Properties predicted by machine learning for materials that may not exist (not simulated directly):

ML-r2SCAN+rVV10 with HSE06 band edges run on HgBi₂As₂Se₇ [P-3m1, no. 164], selenium self-interstitial (Seᵢ), in the growth that favours it most (remark: further charges may be stable) finished: formation energy with Fermi level in mid gap = 1.0 eV
an ML model of the study of a defect (r2SCAN, against HSE06's band edges) run on GdBi₃O₆ [Cm, no. 8], bismuth self-interstitial (Biᵢ) (remark: further charges may be stable) finished: defect's formation energy in mid-gap, under the growth that favours it = 2.0 eV
ML-r2SCAN+rVV10 with HSE06 band edges run on Al₂TlCd₂GaS₈ [P2₁/c, no. 14], vacant cadmium site (Va_Cd), in the growth that favours it most (remark: further charges may be stable) finished: formation energy with Fermi level in mid gap = 1.5 eV
ML-r2SCAN+rVV10 with HSE06 band edges run on CsErS2 [R-3m], Er vacancy, in the growth that favours it most (remark: further charges may be stable) finished: formation energy with Fermi level in mid gap = 2.8 eV
an ML model of the study of a defect (r2SCAN, against HSE06's band edges) run on Cu2HgGeTeS3 [Cm], Mn on Cu's site (remark: further charges may be stable) finished: defect's formation energy in mid-gap, under the growth that favours it = 0.3 eV
ML-r2SCAN with HSE06 band edges run on Ba₂LaSbO₆ [R-3, no. 148], arsenic at the antimony position (As_Sb), in the growth that favours it most (remark: further charges may be stable) finished: formation energy with Fermi level in mid gap = 0.6 eV
ML-r2SCAN with HSE06 band edges run on Ca₂(Se₂O₅)(SeO₃) [P-1, no. 2], terbium at the calcium position (Tb_Ca), in the growth that favours it most (remark: further charges may be stable) finished: formation energy with Fermi level in mid gap = 0.6 eV
an ML model of the study of a defect (r2SCAN+rVV10, against HSE06's band edges) run on TlDy2InSe4 [R-3m], interstitial Mg (remark: further charges may be stable) finished: defect's formation energy in mid-gap, under the growth that favours it = 2.5 eV
an ML model of the study of a defect (r2SCAN, against HSE06's band edges) run on Cu₂CdSnSe₃S [Cm, no. 8], nitrogen interstitial defect (Nᵢ) (remark: further charges may be stable) finished: defect's formation energy in mid-gap, under the growth that favours it = 3.8 eV
an ML model of the study of a defect (r2SCAN+rVV10, against HSE06's band edges, with one trapped carrier's self-interaction removed) run on MgZnTe₂ [P-4m2, no. 115], oxygen at the tellurium position (O_Te) (remark: further charges may be stable) finished: defect's formation energy in mid-gap, under the growth that favours it = 2.1 eV
ML-r2SCAN with HSE06 band edges run on AgGa2AsS2 [I-4m2], Ga vacancy, in the growth that favours it most (remark: further charges may be stable) finished: formation energy with Fermi level in mid gap = 2.6 eV
ML-r2SCAN with HSE06 band edges run on CuZn10GaS12 [Cm], Ga on Cu's site, in the growth that favours it most (remark: further charges may be stable) finished: formation energy with Fermi level in mid gap = 1.2 eV